- MnPd4PtGe (P4/mmm): ML-r2SCAN bulk modulus 173 GPa
- Ni3Cu (P-6m2): ML-r2SCAN predicted band gap 0.00 eV